Estimated by a model fitted to DFT

Task: estimate the estimated DFT-HSE06 result for a defect pair of W replacing Mo and W replacing Mo in molybdenite (MoS2) (P63/mmc).
Answer: complex binding energy (positive = bound) for (W(Mo)-W(Mo)) (q = 0) from W(Mo) (q = 0) + W(Mo) (q = 0) -0.17 eV

Q: What does ML-predicted DFT-HSE06 give for a defect pair of Cu replacing Ti and La replacing Sr in tetragonal TiSrO3?
A: The complex binding energy (positive = bound) for (Cu(Ti)-La(Sr)) (q = +1) from Cu(Ti) (q = 0) + La(Sr) (q = +1) is 0.04 eV.

Q: What does estimated DFT-r2SCAN give for diffusion of N-site Br via N vacancies in Si3N4 (P63/m) (β-phase, triply positive)?
A: The migration barrier is 4.81 eV.

Task: estimate the ML-DFT-r2SCAN result for Cu migration by the vacancy mechanism in Ru (P63/mmc) (hcp, on Ru's site, paired with a vacancy of Ru).
Answer: migration barrier 2.09 eV

Task: estimate the ML-predicted DFT-HSE06 result for Al on Si's site next to Cd on Hf's site in HfSiO4 (I41/amd) (remark: shallow levels aren't counted).
Answer: (0/-) charge transition level above the VBM 0.71 eV

Task: estimate the estimated DFT-HSE06 result for interstitial Cr next to interstitial Cr in diamond cubic Si (Fd-3m) (remark: shallow levels aren't counted).
Answer: (2+/+) charge transition level above the VBM 0.51 eV

Task: estimate the ML-predicted DFT-HSE06 result for a defect pair of Li replacing Mg and an interstitial Cr atom in MgO (Fm-3m).
Answer: complex binding energy (positive = bound) for (Li(Mg)-Cr(i)) (q = +1) from Li(Mg) (q = -1) + Cr(i) (q = +2) 1.45 eV

Q: What does ML-estimated DFT-HSE06 give for a defect pair of C replacing O and Sr replacing Si in low quartz (SiO2)?
A: The complex binding energy (positive = bound) for (C(O)-Sr(Si)) (q = +1) from C(O) (q = +1) + Sr(Si) (q = 0) is 7.05 eV.

Task: estimate the estimated DFT-HSE06 result for Te on O's site next to a vacancy of Hf in monoclinic HfO2 (P21/c).
Answer: complex binding energy (positive = bound) for (Te(O)-Va(Hf)) (q = -4) from Te(O) (q = 0) + Va(Hf) (q = -4) 2.5 eV

Q: What does surrogate DFT-HSE06 give for a defect pair of Al replacing Sc and Ga replacing Sc in cubic Sc2O3?
A: The complex binding energy (positive = bound) for EF at midgap is 0.15 eV.

Q: What does surrogate DFT-HSE06 give for a defect pair of Ag replacing Ga and an interstitial H atom in wurtzite GaN (P63mc)?
A: The complex binding energy (positive = bound) for (Ag(Ga)-H(i)) (q = 0) from Ag(Ga) (q = -1) + H(i) (q = +1) is 1.51 eV.

Q: What does surrogate DFT-HSE06 give for a defect pair of F replacing O and Mo replacing Ga in β-Ga2O3 (C2/m)?
A: The complex binding energy (positive = bound) for (F(O)-Mo(Ga)) (q = +1) from F(O) (q = +1) + Mo(Ga) (q = 0) is 0.07 eV.

Q: What does estimated DFT-HSE06 give for a defect pair of C replacing Ga and an interstitial H atom in zinc-blende GaAs?
A: The complex binding energy (positive = bound) for (C(Ga)-H(i)) (q = 0) from C(Ga) (q = +1) + H(i) (q = -1) is 2.06 eV.

Task: estimate the estimated DFT-HSE06 result for As on C's site next to interstitial Co in C (Fd-3m).
Answer: complex binding energy (positive = bound) for EF at the CBM 2.17 eV

Task: estimate the ML-predicted DFT-HSE06 result for interstitial vanadium diffusion in SnO2 (P42/mnm) (rutile, net charge +5).
Answer: migration barrier 0.62 eV

Task: estimate the ML-estimated DFT-HSE06 result for Zn migration by the interstitial mechanism in AlAs (F-43m) (zinc-blende, charge +2).
Answer: migration barrier 0.52 eV

Task: estimate the ML-predicted DFT-HSE06 result for As on B's site next to La on B's site in cubic BAs (F-43m).
Answer: complex binding energy (positive = bound) for (As(B)-La(B)) (q = +1) from As(B) (q = +1) + La(B) (q = 0) 0.02 eV

Task: estimate the ML-DFT-r2SCAN result for diffusion of Ti-site Te via Ti vacancies in TiN (Fm-3m) (rock-salt).
Answer: migration barrier 4.04 eV

Task: estimate the ML-predicted DFT-r2SCAN result for interstitial Mo diffusion in CaF2 (Fm-3m) (fluorite-type, doubly positive).
Answer: migration barrier 2.01 eV

Q: What does ML-DFT-r2SCAN give for interstitial Sc diffusion in Y2O3 (Ia-3) (bixbyite, triply positive)?
A: The migration barrier is 1.72 eV.

Task: estimate the ML-predicted DFT-HSE06 result for Ga on Si's site next to Pt on C's site in 4H-SiC (P63mc) (remark: shallow levels aren't counted).
Answer: (3+/+) charge transition level below the CBM 2.62 eV

Task: estimate the ML-predicted DFT-HSE06 result for a defect pair of K replacing Zr and Nb replacing Zr in monoclinic ZrO2 (P21/c) (remark: shallow levels aren't counted).
Answer: (0/2-) charge transition level above the VBM 1.6 eV

Task: estimate the ML-DFT-HSE06 result for Ba on Hf's site next to a vacancy of Zr in HfZrO4 (Pc) (an ordered alloy) (remark: shallow levels aren't counted).
Answer: (4-/6-) charge transition level below the CBM 2.94 eV

Task: estimate the ML-DFT-r2SCAN result for interstitial Sn diffusion in TaLiO3 (R3c) (rhombohedral, net charge 0).
Answer: migration barrier 0.87 eV

Q: What does ML-DFT-r2SCAN give for Mn migration by the interstitial mechanism in GaP (F-43m) (zinc-blende, charge +3)?
A: The migration barrier is 1.2 eV.

Task: estimate the ML-estimated DFT-HSE06 result for a defect pair of La replacing Zn and Mg replacing Zn in zinc-blende ZnS.
Answer: complex binding energy (positive = bound) for (La(Zn)-Mg(Zn)) (q = +1) from La(Zn) (q = +1) + Mg(Zn) (q = 0) 0.06 eV

Task: estimate the estimated DFT-HSE06 result for a defect pair of substitutional In and substitutional Zn in diamond-cubic Ge (Fd-3m).
Answer: complex binding energy (positive = bound) for EF at the VBM 0.06 eV

Task: estimate the ML-DFT-HSE06 result for interstitial As diffusion in AlLaO3 (R-3c) (rhombohedral, singly negative).
Answer: migration barrier 0.99 eV

Task: estimate the ML-estimated DFT-HSE06 result for a defect pair of S replacing O and Si replacing Al in α-Al2O3 (R-3c) (remark: shallow levels aren't counted).
Answer: (5+/3+) charge transition level above the VBM 0.2 eV

Task: estimate the ML-predicted DFT-HSE06 result for Sn on Zn's site next to Sr on Zn's site in wurtzite ZnO (P63mc) (remark: shallow levels aren't counted).
Answer: (2+/+) charge transition level above the VBM 2.4 eV

Q: What does ML-predicted DFT-r2SCAN give for interstitial Y diffusion in ZnTe (F-43m) (zinc-blende, triply positive)?
A: The migration barrier is 1.36 eV.

Q: What does surrogate DFT-HSE06 give for a defect pair of Hf replacing In and Zr replacing Ga in ZnGaInO4 (P2/m) (an ordered alloy)?
A: The complex binding energy (positive = bound) for neutral pair from neutral constituents is -0.07 eV.